Output of a DFT surrogate

ML-r2SCAN+rVV10 gives 1L-SnO supported on NiTe$_2$ a work of separation without relaxation of 0.26 J/m².

ML-r2SCAN+rVV10 gives 1L-Bi$_2$Se$_3$ supported on AuAl$_2$(111) a work of separation without relaxation of 0.94 J/m².

ML-r2SCAN+rVV10 gives monolayer α-In2Se3 (octahedral In down) on PdTe2 a work of separation without relaxation of 0.33 J/m².

ML-r2SCAN+rVV10 predicts that 1L-h-BN supported on Ru(0001) has a work of separation without relaxation of 0.46 J/m².

ML-r2SCAN+rVV10 predicts that 1L-MoSe$_2$ supported on NiTe$_2$ has a work of separation without relaxation of 0.30 J/m².

ML-r2SCAN+rVV10 predicts that monolayer α-In2Se3 (tetrahedral In down) on WSi2(110) has a work of separation without relaxation of 1.67 J/m².

ML-r2SCAN+rVV10 predicts that 1L-Bi$_2$Te$_3$ supported on 1T-TaS$_2$ has a work of separation without relaxation of 0.28 J/m².

ML-r2SCAN+rVV10 predicts that monolayer MoSe2 on Hf(0001) has a work of separation without relaxation of 2.11 J/m².

ML-r2SCAN+rVV10 gives 1L-GeSe supported on Ag(111) a work of separation without relaxation of 0.88 J/m².

ML-r2SCAN+rVV10 gives 1L-HfS$_2$ supported on Zn(10-10) a work of separation without relaxation of 0.43 J/m².

ML-r2SCAN+rVV10 predicts that monolayer α-In2Se3 (octahedral In down) on TaS2 has a work of separation without relaxation of 0.26 J/m².

ML-r2SCAN+rVV10 gives 1L-MoS$_2$ supported on Bi(0001) a work of separation without relaxation of 0.30 J/m².

ML-r2SCAN+rVV10 gives 1L-α-In$_2$Se$_3$ (octahedral In down) supported on NbC(100) a work of separation without relaxation of 0.87 J/m².

ML-r2SCAN+rVV10 gives monolayer WSSe (Se side down) on CoSi2(111) a work of separation without relaxation of 0.37 J/m².

ML-r2SCAN+rVV10 predicts that 1L-HfS$_2$ supported on As(01-12) has a work of separation without relaxation of 0.34 J/m².

ML-r2SCAN+rVV10 gives 1L-InSe supported on Os(10-10) a work of separation without relaxation of 3.60 J/m².